# Learned estimates of DFT results for real and hypothetical materials (not calculations)

Li7TaVAs7H16O32 (space group Fd-3) (at 300 K) was studied in ML-r2SCAN, where its lattice thermal conductivity without isotope scattering equals 1.60 W m-1 K-1.
CdBe2S3 (space group #44) (temperature: 300) was studied in ML-r2SCAN, where its directionally averaged lattice thermal conductivity κ_l at room temperature for a monoisotopic composition (Peierls–Boltzmann equation, r2SCAN) equals 14.3 W m-1 K-1.
Within ML-r²SCAN+rVV10, AgAu2TaSe4 (space group P-42m) (temperature: 300) is found to have a directionally averaged lattice thermal conductivity κ_l at room temperature for a monoisotopic composition (Peierls–Boltzmann equation, r2SCAN) of 1.37 W m-1 K-1.
Fe2TiO5 (space group Cmcm) (at 300 K) was studied in ML-r2SCAN, where its lattice thermal conductivity without isotope scattering equals 8.3 W m-1 K-1.
Sr2Pd3O8 (space group #166) (at 300 K) was studied in ML-r2SCAN, where its lattice thermal conductivity without isotope scattering equals 19.9 W m-1 K-1.
Within ML-r²SCAN+U, ScInNiTe3S (space group #74) (at 300 K) is found to have a lattice thermal conductivity without isotope scattering of 2.78 W m-1 K-1.
SrCu3Hf4O12 (space group Im-3) (at 300 K) was studied in ML-r2SCAN, where its lattice thermal conductivity without isotope scattering equals 9.0 W m-1 K-1.
Ba2Bi2O2Te3 (space group C2/m) (at 300 K) was studied in ML-r²SCAN+rVV10, where its lattice thermal conductivity without isotope scattering equals 1.60 W m-1 K-1.